Wherever a method is named below, the value is a machine-learned estimate of what it would give, not a calculation or measurement. Some random noise has been added.

Note on Cu(111)/rutile-type TiO2(110) with an amount of B equivalent to 2/3 ML between film and substrate (remark: not checked against measurements): interfacial work of separation (both surfaces relaxed, impurity retained by the one that binds it more strongly) with estimated r2SCAN is 0.92 J/m².
The estimated r2SCAN number for the work of separation after relaxation of Au(001) deposited over an amount of F equivalent to 1/2 ML on rutile-type IrO2(100) (remark: not checked against measurements) is 1.0 J/m².
The estimated r2SCAN+rVV10 result for the relaxed work of separation of Re(0001) on WO3(010) (monoclinic tungsten trioxide structure) with Cl at 0.18 monolayer coverage where the two meet (remark: this method failed a lab check: a work of adhesion's change between two substrates) is about 0.6 J/m².
The relaxed interfacial work of separation for the interface between Au(001) and TaB(101) (CrB structure) containing a sheet density of 7.6e14 O atoms per cm² (remark: not checked against measurements), according to estimated r2SCAN, is about 0.6 J/m2.
Based on estimated r2SCAN, the relaxed work of separation for ZrO2(001) (tetragonal zirconia structure) coated with Mo(110), with a sheet density of 4.4e14 C atoms per cm² at the boundary (remark: not checked against measurements) is estimated at about 1.1 J/m².
The estimated r2SCAN value of the relaxed work of separation (cost per unit area of detaching the film, with the impurity on the more favourable face) for TaN(10-11) (ε-TaN structure) coated with Sn(100), with Cr impurities at 9.0e14 cm⁻² at the boundary (remark: not checked against measurements) is 2.6 J/m².
With the estimated r2SCAN+rVV10 functional, the work of separation for the Ni(111)/HfO2(001) (baddeleyite structure) boundary decorated with a sheet density of 7.6e14 Si atoms per cm² (remark: this method failed a lab check: a work of adhesion's change between two substrates) works out to 1.5 J/m².
As for an overlayer of Pd(111) on ZnO(10-10) (wurtzite structure) with S at 3.0 atoms per nm² at the buried interface (remark: not checked against measurements), the relaxed film-substrate work of separation with estimated r2SCAN comes out at 0.2 J/m2.
Note that the estimated r2SCAN+rVV10 relaxed work of separation for the Mo(110)-on-ScPO4(100) (zircon structure) interface carrying an amount of Zr equivalent to 0.18 ML (remark: this method failed a lab check: a work of adhesion's change between two substrates) is 1.1 J/m².
With exchange and correlation described by estimated r2SCAN+rVV10, the work of adhesion (energy per area to part the interface into relaxed surfaces, leaving the impurity where the energy is lower) for a film of Cr(110) on N-ended tungsten carbide-type TaN(0001) with 4.0 Cr atoms per square nanometre at the interface (remark: this method has passed no lab check, and failed one on pairs that react) is 3.8 J/m².
Checked the estimated r2SCAN+rVV10 work of separation after relaxation for Ba(110) on Ta2C(01-11) (anti-CdI2 structure) with H at a coverage of 2.38 ML where the two meet (remark: this method has passed no lab check, and failed one on pairs that react) and got 2.31 J/m2.
With estimated r2SCAN+rVV10, the relaxed separation energy per unit area for Rh(111)/β-gallia-type Ga2O3(100) with an amount of Cr equivalent to 0.44 ML between film and substrate (remark: this method failed a lab check: a work of adhesion's change between two substrates) is 2.2 J/m2.
The estimated r2SCAN value of the interfacial work of separation (both surfaces relaxed, impurity retained by the one that binds it more strongly) for Sn(100) on niobium monoxide-type NbO(110) with 8.0 Mn atoms per square nanometre where the two meet (remark: not checked against measurements) is about 2.68 J/m2.
Result for Rh(001) on rhombohedral trifluoride-type AlF3(10-10) with a sheet density of 1.3e15 Cl atoms per cm² where the two meet (remark: this method failed a lab check: a work of adhesion's change between two substrates), estimated r2SCAN+rVV10 level, relaxed film-substrate work of separation: 0.2 J/m2.
